Estimated by a model fitted to DFT

polar orthorhombic HfO₂ [Pca2₁], yttrium substituting for hafnium neighboring interstitial beryllium by ML-estimated hybrid DFT (HSE06) => binding energy of the complex (positive means attraction) for (Y(Hf)-Beᵢ)[+] formed from Y(Hf)[-] + Beᵢ[2+] 0.5 eV
monoclinic Ga₂O₃, carbon substituting for oxygen neighboring nitrogen substituting for oxygen by estimated hybrid DFT (HSE06) (remark: shallow levels aren't counted) => (3+/+) defect level above the top of the valence band 2.63 eV
θ-Al₂O₃ [C2/m], barium substituting for aluminum neighboring tantalum substituting for aluminum by ML-predicted hybrid DFT (HSE06) (remark: shallow levels aren't counted) => (+/0) defect level below the bottom of the conduction band 1.99 eV
wurtzite GaN [P63mc], La on Ga's site next to interstitial H by surrogate hybrid DFT (HSE06) (remark: shallow levels aren't counted) => (+/-) defect level below the bottom of the conduction band 0.27 eV